Machine-learning estimates, not calculations

Task: estimate the estimated HSE06 result for the F_O-Sn_Mg pair in B1 MgO (remark: shallow levels aren't counted).
Answer: transition level above valence band (+1/0) 5.88 eV

Q: What does surrogate r2SCAN give for the 0 state of substitutional W on the Y sublattice diffusing with a Y vacancy in rhombohedral YOF?
A: The hopping barrier for long-range diffusion is 3.53 eV.

Task: estimate the ML-estimated HSE06 result for a complex of In on the Zr site and S in place of one O atom in HfZrO4 (Pc) (an ordered alloy).
Answer: binding energy (positive if they attract) (In_Zr(-1) + S_O(0) → In_Zr–S_O(-1)) 0.45 eV

Task: estimate the ML-predicted HSE06 result for a defect pair of vanadium at a substitutional site and a hydrogen interstitial in diamond (carbon).
Answer: complex binding energy for p-type limit, E_F = E_v (positive if bound) 0.09 eV